# A fitted model's guesses for real and hypothetical materials

Zr0.87Al0.13O1.178N0.505 glass by ML-r2SCAN with HSE06's shift (remark: a learned potential made the glass; this method failed a lab check) -> estimated Eg (Tauc) 3.4 eV
60.1HfO2·25.9Al2O3·14Lu2O3 glass by ML-r2SCAN with HSE06's shift (remark: a learned potential made the glass; this method failed a lab check) -> estimated Eg (Tauc) 5.7 eV
Ge8Sb12Te75Se5 glass by ML-r2SCAN with HSE06's shift (remark: a learned potential made the glass; this method failed a lab check) -> estimated Eg (Tauc) 0.6 eV
amorphous Ti49Hf47Y4 oxide by ML-r2SCAN with HSE06's shift (remark: a learned potential made the glass; this method failed a lab check) -> estimated Eg (Tauc) 4.2 eV
47.5In2O3·36.1SiO2·9.8Ga2O3·6.6Ta2O5 glass by ML-r2SCAN with HSE06's shift (remark: a learned potential made the glass; this method failed a lab check) -> estimated Eg (Tauc) 3.3 eV
Zr7Ge5Sb9Te79 glass by ML-r2SCAN with HSE06's shift (remark: a learned potential made the glass; this method failed a lab check) -> estimated Eg (Tauc) 0.6 eV
Zr0.89Si0.11O1.687N0.209 glass by ML-r2SCAN with HSE06's shift (remark: a learned potential made the glass; this method failed a lab check) -> estimated Eg (Tauc) 4.1 eV
90.2SnO2·6.2WO3·3.6In2O3 glass by ML-r2SCAN with HSE06's shift (remark: a learned potential made the glass; this method failed a lab check) -> estimated Eg (Tauc) 2.6 eV